InZnAlOx glass (In:Zn:Al = 72:18:10) by ML-r2SCAN+rVV10 (remark: a learned potential made the glass) → formation energy per atom -1.89 eV atom⁻¹
amorphous Si71P17Al12 oxide by ML-r2SCAN+rVV10 (remark: a learned potential made the glass) → formation energy per atom -2.86 eV atom⁻¹
Si0.705C0.295:H glass (22 at.% H, mass density 2.148 g cm⁻³) by ML-r2SCAN+rVV10 (remark: a learned potential made the glass) → formation energy per atom 0.18 eV atom⁻¹
Fe–Co–B glass (63 at.% Fe, 13 at.% Co and 24 at.% B) by ML-r2SCAN (remark: a learned potential made the glass) → formation energy per atom 0.00 eV atom⁻¹
yttrium niobium oxide glass (Nb/(Y+Nb) = 0.11) by ML-r2SCAN+rVV10 (remark: a learned potential made the glass) → formation energy per atom -3.73 eV atom⁻¹
indium tin tungsten oxide glass (Sn/(In+Sn+W) = 0.09, W/(In+Sn+W) = 0.05) by ML-r2SCAN+rVV10 (remark: a learned potential made the glass) → formation energy per atom -1.81 eV atom⁻¹
Ta–C glass (72 at.% Ta and 28 at.% C, mass density 2.661 g cm⁻³) by ML-r2SCAN+rVV10 (remark: a learned potential made the glass) → formation energy per atom 0.04 eV atom⁻¹
Hf–P–H glass (14 at.% Hf, 58 at.% P and 28 at.% H, mass density 1.992 g cm⁻³) by ML-r2SCAN+rVV10 (remark: a learned potential made the glass) → formation energy per atom -0.31 eV atom⁻¹
N:H glass (2 at.% H, mass density 2.391 g cm⁻³) by ML-r2SCAN+rVV10 (remark: a learned potential made the glass) → formation energy per atom -0.01 eV atom⁻¹
B–O glass (26 at.% B and 74 at.% O, mass density 2.338 g cm⁻³) by ML-r2SCAN+rVV10 (remark: a learned potential made the glass) → formation energy per atom -1.71 eV atom⁻¹
SrSiOx glass (Sr:Si = 62:38) by ML-r2SCAN+rVV10 (remark: a learned potential made the glass) → formation energy per atom -3.23 eV atom⁻¹
Pb–As–Te glass (10 at.% Pb, 48 at.% As and 42 at.% Te) by ML-r2SCAN+rVV10 (remark: a learned potential made the glass) → formation energy per atom 0.06 eV atom⁻¹
MgGaOx glass (Mg:Ga = 51:49) by ML-r2SCAN+rVV10 (remark: a learned potential made the glass) → formation energy per atom -2.41 eV atom⁻¹
Ge–Sb–Se glass (28 at.% Ge, 20 at.% Sb and 52 at.% Se) by ML-r2SCAN+rVV10 (remark: a learned potential made the glass) → formation energy per atom -0.13 eV atom⁻¹
amorphous Al36Si33Hf31 oxide by ML-r2SCAN+rVV10 (remark: a learned potential made the glass) → formation energy per atom -3.26 eV atom⁻¹
amorphous Fe78Co13Ta9 by ML-r2SCAN (remark: a learned potential made the glass) → formation energy per atom 0.11 eV atom⁻¹